Properties predicted by machine learning:

ML-DFT (r2SCAN) gives YSc2Ru9 [P4/mmm] a Young's modulus of 166 GPa.